tetragonal Au$_9$Zn$_2$Sn in P4/mmm by ML-r2SCAN => cohesive energy with spin-orbit coupling 3.24 eV/atom